Machine-learning estimates, not calculations

With surrogate r²SCAN+rVV10, we obtain for P-6m2 MoP(10-11) grown on I4/mmm TiH2(112) a work of separation of 3.06 J/m².
Calculations on P6/mmm TaB2(0001) grown on Im-3m K(110) with surrogate r²SCAN+rVV10 yield a work of separation of 1.45 J/m².
With surrogate r²SCAN+rVV10, we obtain for I-42d SiO2(001) grown on Fm-3m HfO2(110) a work of separation of 2.85 J/m².
With surrogate r²SCAN+rVV10, we obtain for Fd-3m MgCu2(111) on P63/mmc NbSe2(0001) a work of separation of 1.57 J/m².
Calculations on P2_12_12_1 BaSiO3(001) grown on I4/mmm SrO2(001) with surrogate r²SCAN+rVV10 yield a work of separation of 0.55 J/m².
With surrogate r²SCAN+rVV10, we obtain for P4_2/mnm V8N(100) grown on Fm-3m SnF3(100) (remark: this method failed a lab check: work of separation) a work of separation of 2.76 J/m².
Calculations on Re(0001) on N-ended Ti3AlN(111) (antiperovskite structure) with surrogate r²SCAN+rVV10 (remark: this method has passed no lab check, and failed one on pairs that react) yield a work of separation of 4.38 J/m².
Calculations on P63/mmc AuSn(10-10) on I4/mmm Ba2ZnN2(110) with surrogate r²SCAN+rVV10 (remark: this method failed a lab check: work of separation) yield a work of separation of 1.2 J/m².
Calculations on Im-3m Nb(100) grown on I-42m V3S(100) with surrogate r²SCAN+rVV10 yield a work of separation of 4.62 J/m².
Calculations on Fm-3m Au(100) grown on Fm-3m Cs2TeCl6(110) with surrogate r²SCAN+rVV10 (remark: this method failed a lab check: work of separation) yield a work of separation of 0.36 J/m².
Calculations on rutile-type OsO2(101) covered by Al3Sc(111) with surrogate r²SCAN+rVV10 (remark: this method has passed no lab check, and failed one on pairs that react) yield a work of separation of 3.56 J/m².
Calculations on R-3m PdCoO2(01-15) grown on P6/mmm LaZn5(0001) with surrogate r²SCAN+rVV10 yield a work of separation of 2.96 J/m².
With surrogate r²SCAN+rVV10, we obtain for P-6m2 MoC(10-10) grown on Pnma SnS(100) (remark: this method failed a lab check: work of separation) a work of separation of 0.77 J/m².
With surrogate r²SCAN+rVV10, we obtain for Cmc2_1 Si2N2O(110) grown on R-3m B(01-12) a work of separation of 3.56 J/m².
With surrogate r²SCAN+rVV10, we obtain for P6_3/mmc Mg(0001) grown on P-3m1 CaO2H2(0001) (remark: this method failed a lab check: work of separation) a work of separation of 0.25 J/m².
With surrogate r²SCAN+rVV10, we obtain for I4/mcm BaTe2(100) grown on R-3m RbSmSe2(0001) a work of separation of 0.44 J/m².